Predictions of a model fitted to DFT (not calculations)

formula & symmetry & case & method & remark & result \\
\hline
tetragonal Ag2MgSnTe4 & I-42m, no. 121 & - & ML-r2SCAN+rVV10 and r2SCAN & - & maximum shear piezoelectric charge constant 5.4 pC/N \\
tetragonal Ga4GeIn4 & I4/mmm, no. 139 & - & ML-r2SCAN & - & minimum plasma frequency 8.58 eV \\
cubic TiCoSb (110) with a cubic CsH (100) overlayer & - & - & ML-r2SCAN+rVV10 with HSE06 band edges & - & electron barrier from the substrate into the film -0.04 eV \\
tetragonal Ca2Cr3InRh4 & P-4m2, no. 115 & - & ML-r2SCAN & - & imaginary permittivity ε″ at 633 nm 20.2 \\
tetragonal MoNiRh2 & I4/mmm, no. 139 & - & ML-r2SCAN & - & visible light transmission (VLT) through a 10 nm film 8.08 % \\
AgCuZnSnSe4 & I-4 & Pa on Zn's site & ML-r2SCAN+rVV10 with HSE06 band edges & further charges may be stable & E_c − ε(0/-) 0.01 eV \\
hexagonal BaMn2P2 & P63/mmc, no. 194 & - & ML-r2SCAN shifted to the HSE06 gap & - & real part of the complex refractive index at 589 nm 3.93 \\
orthorhombic C4N6Pb & Pnma, no. 62 & - & ML-r2SCAN shifted to the HSE06 gap + SOC & - & refractive index n_c at 589 nm 1.99 \\
orthorhombic BiNi3Sb & Ibam, no. 72 & - & ML-r2SCAN & - & mass density 10.2 g cm⁻³ \\
triclinic BaGa2SiTe6 & P1, no. 1 & - & ML-r2SCAN & - & specific heat c_v at 298 K 0.223 kJ/(kg K) \\
trigonal Nb2O9Sr4 & P-3m1, no. 164 & - & ML-r2SCAN & - & electron mass m* in the basal (ab) plane 1.41 mₑ \\
trigonal Br2Yb & P-3m1, no. 164 & - & ML-HSE06+D3 & - & mass density 6.11 g cm⁻³ \\
K5Rb7Na3Mg7In7Br50 & P312 & - & ML-r2SCAN+rVV10 & - & electron mass m* in the basal (ab) plane 0.68 mₑ \\
trigonal Cl6MgSbTl & P312, no. 149 & - & ML-r2SCAN shifted to the HSE06 gap + SOC & - & α_direct at λ = 589 nm 0.0 per μm \\
orthorhombic Al2Fe4LaNiO12 & Immm, no. 71 & - & ML-r2SCAN+U & - & maximum magnetic moment on an individual atom 4.0 Bohr magnetons \\
trigonal HfSSe & P3m1, no. 156 & - & ML-r2SCAN+rVV10 and r2SCAN & - & absolute value of the hydrostatic piezoelectric charge coefficient 1.41 pC/N \\
HfSe2S & P21/m & (100) surface & ML-r2SCAN+rVV10 & - & energy of occupied surface states above the valence band maximum 0.174 eV \\
tetragonal FeIr8Ru3SeSi6 & P4/nmm, no. 129 & - & ML-r2SCAN & - & real relative permittivity (n² − k²) at 633 nm 6.9 \\
tetragonal AgMgMo2Ru2ScSn2 & I-4m2, no. 119 & - & ML-r2SCAN & - & unscreened intraband plasma energy 2.31 eV \\
Ti3Ga contact to Si (111), with C segregation & - & - & ML-r2SCAN with HSE06 band edges & this method failed a lab check & p-type Schottky barrier 0.79 eV \\
orthorhombic Ce4InSn3 & Pmmm, no. 47 & - & ML-r2SCAN & - & Θ_D 211 K \\
rhombohedral Ga2Ir3Zr2 & R-3m, no. 166 & - & ML-r2SCAN & - & ρλ along the most favorable axis 17.6 ×10⁻¹⁶ Ω m² \\
cubic ZnGa2O4 (110) with a cubic KZnF3 (110) overlayer, lattice match 2 & - & - & ML-r2SCAN+rVV10 with HSE06 band edges & - & electron barrier from the substrate into the film 0.88 eV \\
C2/m NbTe2(10-1) on Fm-3m Li2S(111) & - & - & ML-r2SCAN+rVV10 with HSE06 band edges & this method failed a lab check & p-type Schottky barrier 0.72 eV \\
cubic AlMn3Ni4 & Im-3m, no. 229 & - & ML-r2SCAN & - & density of states at the Fermi level with spin-orbit coupling 0.493 per eV per atom \\
hexagonal CLa5Si3 & P63/mcm, no. 193 & - & ML-r2SCAN & - & worst-axis ρ_0λ 66 ×10⁻¹⁶ Ω m² \\
orthorhombic BiI2NaO4S & P212121, no. 19 & - & ML-r2SCAN & - & α_e 23.7 Å³ per formula unit \\
MgMn2NbPt4 & P4/mmm & - & ML-r2SCAN & - & maximum sphere-projected spin moment 4.07 Bohr magnetons \\
amorphous Ge–Sb–Se (15 at.% Ge, 27 at.% Sb and 58 at.% Se) & - & - & ML-r2SCAN+rVV10 & a learned potential made the glass & mean coordination number 2.6 \\
orthorhombic Cu4Mn2Te9Y & Pmmm, no. 47 & - & ML-r2SCAN+rVV10 & - & minimum plasma frequency 2.01 eV \\
NiSb4Pd16PtW2 & P2/m & - & ML-r2SCAN & - & density of states at the Fermi level with spin-orbit coupling 0.477 per eV per atom \\
antiferroelectric H6NO4P & - & - & ML-r2SCAN & - & phonon contribution to the Helmholtz free energy (T = 50 K) 202.1 meV per atom \\